Surrogate-model predictions

Formula & Space group & System & Theory & Remark & Result \\
\hline
wurtzite AlN & P63mc & Mg on Al's site next to P on N's site & surrogate hybrid DFT (HSE06) & shallow levels aren't counted & ε(+/0) − E_v 1.21 eV \\
α-aluminium oxide & - & fluorine interstitial complexed with an indium dopant on an aluminum site & ML-predicted hybrid DFT (HSE06) & shallow levels aren't counted & acceptor ionization energy (0/-) 1.8 eV \\
hafnium dioxide & #29 & beryllium interstitial complexed with a phosphorus dopant on an oxygen site & ML-estimated hybrid DFT (HSE06) & shallow levels aren't counted & ε(3+/+) − E_v 2.15 eV \\
diamond cubic elemental silicon & - & substitutional tin complexed with substitutional magnesium & surrogate hybrid DFT (HSE06) & shallow levels aren't counted & acceptor ionization energy (0/-) 0.69 eV \\
beta-gallia & #12 & iodine dopant on an oxygen site complexed with a calcium dopant on a gallium site & estimated hybrid DFT (HSE06) & shallow levels aren't counted & ε(2+/+) − E_v 1.03 eV \\
4H-carborundum & - & chlorine dopant on a carbon site complexed with an aluminum dopant on a silicon site & estimated hybrid DFT (HSE06) & shallow levels aren't counted & acceptor ionization energy (0/-) 2.94 eV \\
cuprite (dicopper oxide) & - & manganese dopant on a copper site complexed with a silver dopant on a copper site & ML-estimated hybrid DFT (HSE06) & shallow levels aren't counted & ε(+/0) − E_v 1.47 eV \\
wurtzite GaN & P63mc & Li on Ga's site next to interstitial N & ML-predicted hybrid DFT (HSE06) & shallow levels aren't counted & ε(+/0) − E_v 1.39 eV \\
C & Fd-3m & N on C's site next to interstitial Cr & ML-estimated hybrid DFT (HSE06) & shallow levels aren't counted & ε(+/0) − E_v 3.59 eV \\
indium gallium zinc oxide & #10 & zinc antisite on the gallium site complexed with a calcium dopant on a zinc site, ordered alloy phase & ML-hybrid DFT (HSE06) & shallow levels aren't counted & ε(+/0) − E_v 0.15 eV \\
diamond-cubic germanium & #227 & oxygen interstitial complexed with substitutional palladium & ML-estimated hybrid DFT (HSE06) & shallow levels aren't counted & acceptor ionization energy (0/-) 0.46 eV \\
zinc blende indium(III) phosphide & #216 & lithium interstitial complexed with a tin dopant on an indium site & estimated hybrid DFT (HSE06) & shallow levels aren't counted & ε(2+/0) − E_v 1.32 eV \\
B4 zinc(II) oxide & - & antimony dopant on a zinc site complexed with a rhenium dopant on a zinc site & surrogate hybrid DFT (HSE06) & shallow levels aren't counted & ε(3+/2+) − E_v 1.39 eV \\
2H-WS2 & P63/mmc & Sn on W's site next to Ti on W's site & ML-estimated hybrid DFT (HSE06) & shallow levels aren't counted & ε(-/2-) − E_v 0.54 eV \\
bixbyite In2O3 & Ia-3 & Be on In's site next to interstitial H & surrogate hybrid DFT (HSE06) & shallow levels aren't counted & ε(+/0) − E_v 0.69 eV \\
hafnium orthosilicate & #141 & hydrogen interstitial complexed with a silver dopant on a hafnium site & ML-predicted hybrid DFT (HSE06) & shallow levels aren't counted & ε(2-/4-) − E_v 6.16 eV \\